ML estimates for possibly hypothetical materials (not simulated directly).

With ML-r2SCAN, we obtain for MnSn$_{2}$TaO$_{8}$ in Cmmm, #65 (at 300 K) a lattice thermal conductivity without isotope scattering of 17.6 W/mK.

Calculations on AgIn$_{5}$Te$_{8}$ in P$\bar{4}$2m, #111 (at 300 K) with ML-r2SCAN+rVV10 yield a lattice thermal conductivity without isotope scattering of 1.78 W/mK.

With ML-r2SCAN, we obtain for Sr$_{4}$Y$_{3}$ScCu$_{4}$Te$_{9}$S$_{3}$ in P$\bar{1}$, #2 a mean κ$_{lat}$ at 300 K with no phonon–isotope scattering (r2SCAN phonon BTE) of 1.07 W/mK.

With ML-r2SCAN, we obtain for Co2Al2Se3S in C2 (at 300 K) a lattice thermal conductivity without isotope scattering of 10.9 W/mK.

Calculations on GeSi$_{2}$As in P$\bar{3}$m1, #164 (temperature: 300) with ML-r2SCAN+D4 yield a mean κ$_{lat}$ at 300 K with no phonon–isotope scattering (r2SCAN phonon BTE) of 45 W/mK.

With ML-r2SCAN, we obtain for K2O2 in P63/mmc (at 300 K) a lattice thermal conductivity without isotope scattering of 2.74 W/mK.

With ML-r2SCAN, we obtain for MgIn$_{2}$SnO$_{6}$ in R3, #146 (at 300 K) a lattice thermal conductivity without isotope scattering of 11.1 W/mK.

With ML-r2SCAN, we obtain for MgZn$_{6}$Si$_{2}$As$_{6}$ in C2, #5 (at 300 K) a lattice thermal conductivity without isotope scattering of 2.05 W/mK.

Calculations on ordered CaSe$_{0.5}$Te$_{0.5}$ in R$\bar{3}$m, #166 (temperature: 300) with ML-r2SCAN yield a mean κ$_{lat}$ at 300 K with no phonon–isotope scattering (r2SCAN phonon BTE) of 7.3 W/mK.

With ML-r2SCAN, we obtain for Sr$_{24}$Co$_{4}$Ni$_{2}$Rh$_{3}$O$_{42}$ in P2$_{1}$, #4 (at 300 K) a lattice thermal conductivity without isotope scattering of 1.65 W/mK.

Calculations on Li$_{9}$La$_{6}$Al$_{2}$GaO$_{18}$ in Cmcm, #63 (at 300 K) with ML-r2SCAN yield a lattice thermal conductivity without isotope scattering of 2.14 W/mK.

Calculations on calcium difluoride in P4/mmm, #123 (at 300 K) with ML-r2SCAN yield a lattice thermal conductivity without isotope scattering of 7.9 W/mK.

With ML-r2SCAN, we obtain for Sc$_{4}$Zn$_{2}$CdFeS$_{10}$ in P2, #3 (at 300 K) a lattice thermal conductivity without isotope scattering of 3.05 W/mK.

Calculations on GaCr3SiSe8 in R3m (at 300 K) with ML-r2SCAN yield a lattice thermal conductivity without isotope scattering of 8.1 W/mK.

Calculations on TeRu$_{3}$Se$_{4}$S$_{5}$ in P$\bar{3}$1m, #162 with ML-r2SCAN+rVV10 yield a mean κ$_{lat}$ at 300 K with no phonon–isotope scattering (r2SCAN phonon BTE) of 11.9 W/mK.

With ML-r2SCAN, we obtain for ordered Ge$_{0.25}$Si$_{0.75}$C in I$\bar{4}$2m, #121 (temperature: 300) a mean κ$_{lat}$ at 300 K with no phonon–isotope scattering (r2SCAN phonon BTE) of 228 W/mK.

Calculations on GdMnGe$_{2}$O$_{7}$ in Cmme, #67 (at 300 K) with ML-r2SCAN+U yield a lattice thermal conductivity without isotope scattering of 7.1 W/mK.

With ML-r2SCAN, we obtain for Rb$_{2}$CdSiSe$_{4}$ in Pmn2$_{1}$, #31 (at 300 K) a lattice thermal conductivity without isotope scattering of 0.52 W/mK.

With ML-r2SCAN+U, we obtain for Y$_{2}$AgNiO$_{5}$ in Pna2$_{1}$, #33 (at 300 K) a lattice thermal conductivity without isotope scattering of 2.76 W/mK.

Calculations on Sr$_{6}$Mg$_{11}$F$_{34}$ in P$\bar{1}$, #2 (temperature: 300) with ML-r2SCAN yield a mean κ$_{lat}$ at 300 K with no phonon–isotope scattering (r2SCAN phonon BTE) of 1.87 W/mK.

Calculations on Li3BiS3 in P-31m with ML-r2SCAN+rVV10 yield a mean κ$_{lat}$ at 300 K with no phonon–isotope scattering (r2SCAN phonon BTE) of 2.22 W/mK.

With ML-r2SCAN, we obtain for CaAg$_{2}$Pa$_{4}$O$_{12}$ in P4/nbm, #125 (at 300 K) a lattice thermal conductivity without isotope scattering of 2.35 W/mK.

With ML-r2SCAN, we obtain for Li$_{18}$La$_{3}$Ge$_{2}$Sb$_{10}$As$_{3}$ in P2$_{1}$, #4 (at 300 K) a lattice thermal conductivity without isotope scattering of 1.29 W/mK.

With ML-r2SCAN+rVV10, we obtain for Sm$_{2}$CdS$_{4}$ in C2/m, #12 (at 300 K) a lattice thermal conductivity without isotope scattering of 1.63 W/mK.